Q: What does ML-r²SCAN+rVV10 give for the Fr-Cr-Pb compound Fr2CrPb2 (Ibam)?
A: The mh* along c is 0.96 m0.

Q: What does ML-r²SCAN give for the Ti-Fe-Zn compound Ti3Fe2Zn (P21)?
A: The C_abs/V of a small sphere in water (400–700 nm) is 11.3 μm²/μm³.